A fitted model's guesses for real and hypothetical materials

junction between AlxGa1−xAs (x = 0.75) and GaAs, strained to Ge0.9Sn0.1 (110); ML-HSE06 + spin-orbit coupling (remark: this method failed a lab check); barrier height for electrons going from the first layer to the second layer -0.48 eV
TaN(100)/1L-WSSe (S side down); ML-r²SCAN+rVV10 with HSE06 band edges (remark: this method failed a lab check); barrier height ΦBn 0.42 eV
amorphous La59Si41 oxide; ML-r²SCAN (remark: a learned potential made the glass); estimated E_gap (incl. tail states) 4.44 eV
monoclinic TiAsSe3 (space group C2/m); ML-r²SCAN+rVV10; elastic shear modulus 17.8 GPa
junction between InN and AlxGa1−xN (x = 0.125), strained to GaN (0001); ML-HSE06 + spin-orbit coupling (remark: this method failed a lab check); barrier height for holes going from the first layer to the second layer 0.91 eV
CaInGaSiF8 (space group P3m1), (10-10) surface; ML-r²SCAN+rVV10; surface energy γ 0.28 J m-2
cubic Al(110)/cubic NaF(100) stack; ML-r²SCAN+rVV10 with HSE06 band edges (remark: this method failed a lab check); barrier height ΦBn 2.12 eV
monoclinic Al5BaN6 (space group C2/m); ML-r²SCAN; elastic shear modulus 71 GPa
junction between β-(AlxGa1−x)2O3 (x = 0.25) and β-Al0.5In0.25Ga1.25O3, strained to β-AlIn0.25Ga0.75O3 (−201); an ML model of a dielectric-dependent hybrid + spin-orbit coupling (remark: this method failed a lab check); barrier height for electrons going from the first layer to the second layer -0.06 eV
largely disordered ReTl on amorphous ZrO2 with 7 O/nm² between them; ML-r²SCAN (remark: a learned potential made the glass); W_sep (unrelaxed) 1.93 J m-2
Cr7Ge2 (space group P-3m1), (01-13) surface; ML-r²SCAN; E_vac − EF 4.32 eV
trigonal Cd2BaSe3 (space group P-3m1); ML-r²SCAN+rVV10; estimated band gap 1.19 eV
rhombohedral Pt4Fe3(01-12) (space group R3); ML-r²SCAN; surface energy γ 1.91 J m-2
triclinic Yb3Sn4As4OsPb (space group P-1); ML-HSE; estimated band gap 0.00 eV
rhombohedral ZnInO2 (space group R3m); ML-r²SCAN; elastic shear modulus 32.0 GPa
ThMoSi2 (space group Pnma), (111) surface; ML-r²SCAN; surface energy γ 1.71 J m-2
rhombohedral LaAlO3(01-12) deposited on cubic Co3O4(100); ML-r²SCAN+rVV10 with HSE06 band edges; barrier height for holes going from the film to the substrate -0.01 eV
CaAs2O6 (space group C2221), (110) surface, from the bulk band edges; ML-r²SCAN; ionisation energy 8.00 eV
cubic ErLiCs2Cl6 (space group Fm-3m), native chlorine interstitial (Cl_i); ML-HSE (remark: further charges may be stable; 4f levels left out); (+1/0) thermodynamic transition level above the valence band edge 1.73 eV
cubic TiW(110) [bcc (110)]/orthorhombic Ba2ZnAs2(010) stack; ML-r²SCAN+rVV10 with HSE06 band edges (remark: this method failed a lab check); barrier height ΦBn 0.04 eV
I4/mmm La2BiO2(101) on I41/a CaZnF4(001); ML-r²SCAN+rVV10 with HSE06 band edges (remark: this method failed a lab check); barrier height ΦBn 0.94 eV
orthorhombic GaLiNa2P2(110) (space group Ibam), from the bulk band edges; ML-r²SCAN; ionisation energy 3.39 eV
hexagonal Fe2CaSr3O9 (space group P63/mmc); ML-r²SCAN+U; hole mass 2.84 m₀
NaAgUSe3 (space group Cmcm); ML-r²SCAN+rVV10; K0 36.1 GPa
CuAlSi2As4 (space group Pc), interstitial Cu; ML-DD-RSH-CAM (remark: further charges may be stable); (+1/0) thermodynamic transition level above the valence band edge 1.50 eV
Ti8C2N3 (space group C2/m), (312) surface; ML-RPBE; RPBE-calculated nitrogen adsorption energy ΔE_N* -3.22 eV
Al6Zn2Mo4N3O13 (space group R-3m); ML-r²SCAN; formation energy from the elements -2.31 eV per atom
Ni2IrGa (space group P4/mmm), (111) surface; ML-r²SCAN; E_vac − EF 4.94 eV
monoclinic Cu3Y3Si (space group C2/m); ML-r²SCAN; elastic shear modulus 29.2 GPa
AuAl2(111)/1L-PtS2; ML-r²SCAN+rVV10; Wad (unrelaxed) 1.14 J m-2
MnF2 (space group C2/m), (010) surface; ML-r²SCAN+rVV10; surface energy γ 0.62 J m-2
a-SiO2/a-HfO2 (oxide layer: 50% La + 50% Ti); ML-r²SCAN (remark: a learned potential made the glass; this method failed a lab check; the HfO2 is largely crystalline); ΔVt -0.355 V